These calculated values have been blurred a little, so none is exact.

Our approximate r²SCAN (Ansatz, unrelaxed) estimate of the change in electron Schottky barrier height for the Ge-site As impurity in the a-Ti0.62(Si,Ge)0.38 contact layer on Si0.5Ge0.5 (sample 1, site 7, coordination shell: 8 Ti, 1 Si) is 0.1 eV.
[approximate HSE06 hybrid DFT] The 3D migration barrier for N migration by the vacancy mechanism in SiO2 (P3221, α-quartz, on O's site, paired with a vacancy of O, charge +1) (remark: r2SCAN's barrier changed by -0.33 eV from the smaller supercell to the larger, so it may not be converged in the cell's size; In r2SCAN a form with the empty site further from the guest, or the host further rearranged, lies up to 1.1 eV below the lowest compact form; The r2SCAN search in 72 sites also met a path whose top is at only about 3.4 eV) is 4.23 eV.
Turning to Ga_Si at the a-Ti0.50Si0.50/Si contact (sample 9, plane 2, site 4, neighbours: 2 Ti, 4 Si), the approximate r²SCAN (VASP, relaxed, k points: 4) segregation energy with respect to a bulk site amounts to about -1.26 eV.
We report the approximate r²SCAN with HSE06 band edges p-type SBH for the Ti4P3/gallium nitride (000-1) interface (remark: this method failed its lab check) as about 1.98 eV.
Evaluating the transition level ε(4+/3+) measured down from the CBM for a defect pair of an As atom occupying a Si lattice site and a Cl atom occupying a C lattice site in 4H-SiC (remark: As_Si–Cl_C(+4) may not be converged) with approximate HSE06 hybrid DFT gives about 2.43 eV.
Approximate HSE06 hybrid DFT metastable transition level ε(0/−) measured down from the CBM for a defect pair of a Si atom occupying a Ga lattice site and an O self-interstitial in monoclinic ZnGaInO4 (P2/m, an ordered alloy): 1.11 eV.
Checked the approximate r2SCAN meta-GGA transition level ε(+/0) measured from the VBM for a defect pair of an Al atom occupying a Ti lattice site and a Mg atom occupying a Ti lattice site in anatase TiO2 (remark: the host may rearrange around Al_Ti–Mg_Ti(+1); a lower state of Al_Ti–Mg_Ti(+1) may be missing; the host may rearrange around Al_Ti–Mg_Ti(0)) and got -0.42 eV.
Modelling lanthanum ferrite (100) on top of orthorhombic barium titanate (010) with approximate r²SCAN+rVV10 with HSE06 band edges, one finds that the Ev(LaFeO3) - Ev(BaTiO3) is about 0.8 eV.
